Estimated by a model fitted to DFT

## crystalline InGaZnO4, with Ga and Zn ordered in rows, nearest-neighbour configuration of substitutional Na on the Ga site and an empty Zn lattice site
ML-estimated HSE06 results
binding energy (positive if they attract) (between neutral defects): 2.27 eV

## zinc-blende SiGe, complex of substitutional N on the Si site and a single As atom replacing Si at nearest-neighbour separation, an ordered alloy
estimated HSE06 results
pair binding energy for a Fermi level at mid-gap: 0.35 eV

## tetragonal ZrO2, Hf_i^+4
surrogate r2SCAN results
diffusion barrier: 2.68 eV

## 4H-SiC, one Al atom in place of a host C atom paired with one As atom in place of a host Si atom at nearest-neighbour distance
estimated HSE06 results
remark: shallow levels aren't counted
transition level for +2/+1 relative to the VBM: 0.33 eV

## diamond cubic Si [Fd-3m], Ag_Si-Ge_Si complex
ML-estimated HSE06 results
remark: shallow levels aren't counted
distance of the +1/0 level below the conduction band: 0.95 eV

## HfO2, +3 state of Bi on interstitial sites, monoclinic
ML-predicted r2SCAN results
rate-limiting migration barrier: 2.36 eV

## α-quartz SiO2, P on O's site next to Sn on Si's site
surrogate HSE06 results
complex binding energy for total charge +3: 2.89 eV

## β-Si3N4, arsenic on the silicon site beside an aluminum atom occupying a silicon site
ML-predicted HSE06 results
neutral complex dissociation energy: 4.13 eV

## GeO2 [P42/mnm], vanadium migration by the interstitial mechanism, rutile, charge +5
surrogate HSE06 hybrid DFT results
migration barrier: 0.95 eV

## wurtzite GaN, nickel in place of one gallium atom paired with interstitial gallium
ML-estimated HSE06 results
remark: shallow levels aren't counted
E(+2/0) − E_VBM: 2.62 eV

## corundum (Al2O3), nitrogen replacing an oxygen atom beside arsenic replacing an aluminum atom
ML-predicted HSE06 results
remark: shallow levels aren't counted
transition level above valence band (+1/0): 4.66 eV

## orthorhombic Si2N2O, mobile interstitial Ti [0]
estimated HSE06 results
hopping barrier for long-range diffusion: 0.72 eV

## bixbyite In2O3, nearest-neighbour pair of P occupying one In site and one Be atom in an interstitial position
ML-predicted HSE06 results
binding energy when E_F lies at mid-gap: -0.52 eV

## zinc-blende InP, substitutional phosphorus on the indium sublattice beside a gallium atom occupying a phosphorus site
ML-estimated HSE06 results
remark: shallow levels aren't counted
+2/+1 level, VBM-referenced: 0.3 eV

## B4 ZnO, first-neighbour pair formed by the C_i defect and a single Be atom replacing Zn
estimated HSE06 results
binding energy when E_F lies at mid-gap: 1.11 eV

## Ge [Fd-3m], Ti_int in the 0 charge state, diamond-cubic
ML-HSE06 results
migration barrier: 1.21 eV